Machine-learning estimates, not calculations

We ran ML-HSE on the (La$_{\mathrm{Hf}}$ + N$_{\mathrm{i}}$) complex in monoclinic hafnium(IV) oxide in P2$_1$/c and found that its binding energy (positive if they attract) (La_Hf(-1) + N_i(-1) → La_Hf–N_i(-2)) is 0.16 eV.